| compound | space group | functional | interband ε2 at 2 eV |
|---|---|---|---|
| Sr8Mn3Al16Zn9Fe4 | P-4m2 | ML-r²SCAN | 18.9 |
| Ca4RuAg2 | C2/m | ML-r²SCAN | 13.7 |
| AgMnP2Se6 | C2 | ML-r²SCAN+rVV10 | 2.25 |
| BaNd3Mg4Zn4Cd12 | P21/m | ML-r²SCAN | 24.6 |
| La3Zn3Ga2Co | P-62m | ML-r²SCAN | 25.4 |
| Pd6Cu5Sn | P2/m | ML-r²SCAN | 16.8 |
| CuIr2O5 | P2/m | ML-r²SCAN | 4.23 |
| YHfZn2 | Amm2 | ML-r²SCAN | 12.8 |
| Sr2Cr4Ge3Bi | P-4m2 | ML-r²SCAN | 14.4 |
| niobium monofluoride | Pnma | ML-r²SCAN+rVV10 | 14.3 |
| ScNb2Ru5Ga2 | Cmmm | ML-r²SCAN | 28.7 |
| CaMn10Cu4B12As | F-43m | ML-r²SCAN | 20.7 |
| UCo3Be2 | P6/mmm | ML-r²SCAN | 28.6 |
| Pd6GeSb | P4/mmm | ML-r²SCAN | 37.6 |
| Mg3Co5 | Fmmm | ML-r²SCAN | 16.2 |
| SrBi2Rh5 | F222 | ML-r²SCAN | 21.5 |
| V15Al4B | P4/mmm | ML-r²SCAN | 26.4 |
| SrIr3Cu2 | P6/mmm | ML-r²SCAN | 27.6 |
| LaIrPtAl2 | P4/nmm | ML-r²SCAN | 17.8 |
| GaZr4N2P | P-6m2 | ML-r²SCAN | 20.9 |
| SrCa2YPd | P4/mmm | ML-r²SCAN | 9.5 |
| Al12Cu5Ag2Sn5 | Pmmm | ML-r²SCAN | 27.6 |
| Nd3Sc48Zn12Si2Bi4 | Im-3 | ML-r²SCAN | 17.9 |
| Sc4NiAl3 | P4/mmm | ML-r²SCAN | 22.5 |